Q: What does ML-r2SCAN+rVV10 give for melt-quenched amorphous Hf0.81Zr0.11Al0.08Ox (remark: a learned potential made the glass)?
A: The gravimetric density is 8.7 g cm⁻³.

Task: estimate the ML-r2SCAN+rVV10 result for amorphous Zr34Hf34Ta16La16 oxide (remark: a learned potential made the glass).
Answer: gravimetric density 7.4 g cm⁻³

Q: What does ML-r2SCAN+rVV10 give for melt-quenched amorphous Zn0.73B0.23Sn0.04O1.16 (remark: a learned potential made the glass)?
A: The gravimetric density is 4.9 g cm⁻³.

Task: estimate the ML-r2SCAN+rVV10 result for amorphous Ge39Ag18B11Te32 (remark: a learned potential made the glass).
Answer: gravimetric density 6.0 g cm⁻³

Q: What does ML-r2SCAN+rVV10 give for melt-quenched amorphous Ti0.91La0.09Ox (remark: a learned potential made the glass)?
A: The gravimetric density is 4.2 g cm⁻³.

Q: What does ML-r2SCAN+rVV10 give for amorphous Si78N15Sr7 oxide (remark: a learned potential made the glass)?
A: The gravimetric density is 2.6 g cm⁻³.

Task: estimate the ML-r2SCAN+rVV10 result for melt-quenched amorphous Ge0.59Bi0.36Si0.05O1.82 (remark: a learned potential made the glass).
Answer: gravimetric density 5.8 g cm⁻³

Q: What does ML-r2SCAN+rVV10 give for amorphous As5S83Te12 (remark: a learned potential made the glass)?
A: The gravimetric density is 2.7 g cm⁻³.